ML-r²SCAN+rVV10 shifted to the HSE06 gap gives Sc<sub>3</sub>TeCl<sub>7</sub> (space group No. 119) a refractive index at 589 nm of 2.19. ML-r²SCAN shifted to the HSE06 gap predicts that InWSe4 (space group Pna21) has a refractive index at 589 nm of 3.48. ML-r²SCAN shifted to the HSE06 gap gives NaLiNb<sub>2</sub>Se<sub>4</sub> (space group No. 164) a refractive index at 589 nm of 4.40. ML-r²SCAN+rVV10 shifted to the HSE06 gap gives TlLiPbO2 (space group C2/m) a refractive index at 589 nm of 2.87. ML-r²SCAN+rVV10 shifted to the HSE06 gap gives Cd<sub>3</sub>(SeO<sub>3</sub>)<sub>2</sub>I<sub>2</sub> (space group No. 12) a refractive index at 589 nm of 2.09. ML-r²SCAN+U shifted to the HSE06 gap predicts that BaVF<sub>7</sub> (space group No. 63) has a refractive index at 589 nm of 1.72. ML-r²SCAN+U shifted to the HSE06 gap gives GdCoWO<sub>6</sub> (space group No. 8) a refractive index at 589 nm of 2.35. ML-r²SCAN+U shifted to the HSE06 gap predicts that CsK<sub>2</sub>Mn<sub>3</sub>(V<sub>2</sub>O<sub>7</sub>)<sub>2</sub>Cl (space group No. 13) has a refractive index at 589 nm of 1.99. ML-r²SCAN+rVV10 shifted to the HSE06 gap gives TlCuScCl<sub>6</sub> (space group No. 5) a refractive index at 589 nm of 2.01. ML-r²SCAN+rVV10 shifted to the HSE06 gap predicts that C<sub>14</sub>H<sub>12</sub>CdN<sub>6</sub>O<sub>2</sub>Ra<sub>2</sub> (space group No. 14) has a refractive index at 589 nm of 1.81. ML-r²SCAN+rVV10 shifted to the HSE06 gap gives Br<sub>3</sub>H<sub>9</sub>Cl<sub>2</sub>P<sub>5</sub> (space group No. 2) a refractive index at 589 nm of 2.03. ML-r²SCAN shifted to the HSE06 gap gives Ag<sub>2</sub>GeS<sub>3</sub> (space group No. 14) a refractive index at 589 nm of 2.75. ML-r²SCAN+rVV10 shifted to the HSE06 gap gives KSrPSe<sub>4</sub> (space group No. 11) a refractive index at 589 nm of 2.38. ML-r²SCAN+rVV10 shifted to the HSE06 gap gives Fr<sub>2</sub>LiMgBr<sub>5</sub>Cl<sub>2</sub> (space group No. 4) a refractive index at 589 nm of 2.03. ML-r²SCAN shifted to the HSE06 gap gives Rb<sub>2</sub>PdH<sub>4</sub> (space group No. 136) a refractive index at 589 nm of 1.75. ML-r²SCAN+rVV10 shifted to the HSE06 gap gives LaHICl (space group No. 186) a refractive index at 589 nm of 2.15. ML-r²SCAN+rVV10 shifted to the HSE06 gap gives Fr<sub>3</sub>GeTe<sub>3</sub> (space group No. 12) a refractive index at 589 nm of 2.67. ML-r²SCAN+rVV10 shifted to the HSE06 gap gives Fr<sub>3</sub>Mg<sub>2</sub>Sc<sub>3</sub>GeCl<sub>18</sub> (space group No. 149) a refractive index at 589 nm of 1.78. ML-r²SCAN+U shifted to the HSE06 gap gives Pa2TaCr2Cu5S8O6 (space group I41/amd) a refractive index at 589 nm of 3.18. ML-r²SCAN shifted to the HSE06 gap gives RaLa<sub>2</sub>ZnO<sub>5</sub> (space group No. 140) a refractive index at 589 nm of 2.08. ML-r²SCAN+rVV10 shifted to the HSE06 gap gives CuAl3PN5 (space group C2221) a refractive index at 589 nm of 2.16. ML-r²SCAN shifted to the HSE06 gap gives Li3GaBe2O6 (space group C2/m) a refractive index at 589 nm of 1.82. ML-r²SCAN+rVV10 shifted to the HSE06 gap predicts that AgH<sub>12</sub>C<sub>9</sub>S<sub>2</sub>N<sub>7</sub>O<sub>4</sub> (space group No. 2) has a refractive index at 589 nm of 1.81. ML-r²SCAN shifted to the HSE06 gap predicts that KBi<sub>3</sub>O<sub>4</sub>At<sub>2</sub> (space group No. 38) has a refractive index at 589 nm of 2.72. ML-r²SCAN+rVV10 shifted to the HSE06 gap gives KNaTl<sub>2</sub>I<sub>4</sub> (space group No. 10) a refractive index at 589 nm of 2.17. ML-r²SCAN+U shifted to the HSE06 gap predicts that Gd<sub>2</sub>FeCrO<sub>6</sub> (space group No. 2) has a refractive index at 589 nm of 2.30. ML-r²SCAN shifted to the HSE06 gap gives La4Re4O11 (space group Pm) a refractive index at 589 nm of 3.23. ML-r²SCAN+rVV10 shifted to the HSE06 gap predicts that Sr2PbCl6 (space group R-3m) has a refractive index at 589 nm of 1.86. ML-r²SCAN+U shifted to the HSE06 gap predicts that YScW2O8 (space group P2/c) has a refractive index at 589 nm of 2.37. ML-r²SCAN+rVV10 shifted to the HSE06 gap gives KTlCl4 (space group R3m) a refractive index at 589 nm of 1.83. ML-r²SCAN+U shifted to the HSE06 gap gives Sr<sub>3</sub>VO<sub>5</sub> (space group No. 54) a refractive index at 589 nm of 1.92. ML-r²SCAN+U shifted to the HSE06 gap predicts that Mg<sub>2</sub>CoTi<sub>3</sub>(NO<sub>4</sub>)<sub>6</sub> (space group No. 1) has a refractive index at 589 nm of 1.83.